Rough figures, taken from calculations and perturbed at random

polar orthorhombic HfO2, Sr at a site normally held by Hf and N on the O sublattice side by side
functional: approximate HSE06
location of ε(-1/-2) above the valence band edge: 2.67 eV